Surrogate-model predictions

estimated HSE06 predicts that the Be interstitial paired with the Te_O substitutional defect at nearest-neighbour distance in beta-Ga2O3 (space group C2/m) (remark: shallow levels aren't counted) has a depth of the +2/0 level below the CBM of 0.21 eV.
surrogate HSE06 predicts that Nb on the Si sublattice and an extra O atom between lattice sites side by side in α-quartz SiO2 (space group P3221) (remark: shallow levels aren't counted) has a +1/0 thermodynamic level below the CBM of 5.6 eV.
ML-estimated HSE06 gives an extra Fe atom between lattice sites and the H_i defect side by side in zinc-blende AlAs (remark: shallow levels aren't counted) a +1/0 transition level relative to the CBM (downward) of 1.23 eV.
estimated HSE06 gives C on the O sublattice in the first coordination shell of Ga substituting for Cu in Cu2O (space group Pn-3m) (remark: shallow levels aren't counted) a depth of the +1/0 level below the CBM of 1.57 eV.
surrogate HSE06 predicts that substitutional Cl on the C site and substitutional Be on the C site on neighbouring sites in 3C-SiC (remark: shallow levels aren't counted) has a charge transition level (+2/+1) below the conduction band minimum of 1.91 eV.
ML-HSE06 gives a nearest-neighbor pair of a Na atom at an interstitial site and a Cu atom at an interstitial site in HfSiO4 (space group I41/amd) (remark: shallow levels aren't counted) a +3/+2 transition level relative to the CBM (downward) of 5.44 eV.